{"formula": "SnNiRh", "sg": "Pnma", "xc": "ML-r2SCAN", "shear modulus [GPa]": 50}